Estimated by a model fitted to DFT

CaSe(100) covered by CuCrO₂(011̄2) / estimated r2SCAN+rVV10 / work per unit area to separate the interface into two free surfaces 0.63 J/m^2